ML estimates for possibly hypothetical materials

- GeSi6C7 (R3, #146), temperature: 300: ML-r²SCAN directionally averaged lattice thermal conductivity κl at 300 K for a monoisotopic composition (Peierls–Boltzmann equation, r2SCAN) 188 W/(m·K)
- Ca15Zr16TeO48 (001) surface (Cm, #8): ML-r²SCAN surface energy γ 1.10 J m⁻²
- Nb3Au2 on AlGaAs2(001): ML-r2SCAN with HSE06 band edges (remark: this method failed a lab check) Ec − EF at the interface 0.89 eV
- AgTaO3 (R-3): ML-r²SCAN optical dielectric constant calculated with r2SCAN 4.71
- Ca4Nb2O9 (P6_3/m, #176): ML-r²SCAN bulk modulus B 103 GPa
- strontium iron arsenide (I4/mmm, #139): ML-r²SCAN average linear thermal expansion coefficient at 300 K 14.2 10⁻⁶/K
- Sc5Nd2Ta3Os10 (11-20) surface (R3m, #160): ML-r²SCAN vacuum work function 3.95 eV
- La8BeAl3Ge12Rh16 (P-1): ML-r²SCAN bulk modulus B 129 GPa
- Nb2SnSiTe2 (P-4m2, #115): ML-PBEsol formation energy per atom -0.42 eV/atom
- Ra2YCu3O7 (Pmmm, #47): ML-r²SCAN estimated bandgap 0.00 eV
- Bi (0001)/ML SnSe2: ML-r2SCAN+rVV10 with HSE06 band edges (remark: this method failed a lab check) Ec − EF at the interface 0.11 eV
- Ca12Al14O33 (P1): ML-r²SCAN shear modulus G 46.5 GPa